Machine-learning estimates, not calculations

Task: estimate the estimated r2SCAN+rVV10 result for ZrB2(11-20) (P6/mmm) on top of B13C2(01-15) (R-3m).
Answer: work of separation 3.74 J/m²

Q: What does estimated r2SCAN+rVV10 give for Fm-3m TbAs(100) on Fm-3m LiF(100) (remark: this method failed a lab check: work of separation)?
A: The work of separation is 0.52 J/m².

Q: What does estimated r2SCAN+rVV10 give for NbN(100) (Fm-3m) on top of LuRh2(110) (Fd-3m)?
A: The work of separation is 2.92 J/m².

Q: What does estimated r2SCAN+rVV10 give for Pm-3m YbHg(110) on Pm-3m CuAu3(100)?
A: The work of separation is 2.65 J/m².